Estimates, from a fitted model

Table. ML-estimated conduction-band effective mass [m₀].
Cd1.44Ca0.01In1.1Sn0.45O4 | 0.198
YbAl(BO3)2 | 24.0
Se4 Te3 Zn1 | 0.209
Sb0.52InP0.48 | 0.0373
Zn2Cr6FeSe12 | 2.48
Nb1 Se4 Tl3 | 1.20
Al1 F1 Te1 | 0.65
Si0.28Ge0.72 | 0.177
Cl11 Pr3 Tl2 | 1.38
Ga2 Te8 Zn5 | 0.296
LiIn5S8 (Fd-3m) | 0.242
Mo1 Sb1 Se5 Tl3 | 0.497
Cd1.45Al0.2In0.9Sn0.45O4 | 0.215
Ag3 Br13 Sn4 Tl2 | 0.66
In0.99Cd1.45Sn0.45Fe0.11O4 | 0.217
Cd1.15In1.36Fe0.34Sn0.15O4 | 0.292
C1 Ge1 | 0.376
Cs6Be3Sn3As8 | 0.53